Predictions of a model fitted to DFT for known or invented materials (not calculations)

Crystal & Space group & Case & Method & Remark & Result \\
\hline
hexagonal Mg$_8$ZnN$_6$ & P6$_3$/mcm & copper atom occupying a magnesium lattice site (Cu$_\text{Mg}$) & an ML model of the study of a defect (r2SCAN, against HSE06's band edges) & further charges may be stable & defect formation energy E$_f$ (E$_F$ at midgap, most favorable chemical potentials) 2.13 eV \\
monolayer WSi$_2$N$_4$ supported on Nb(110) & - & - & ML-r2SCAN+rVV10 & - & rigid work of separation 0.46 J/m^2 \\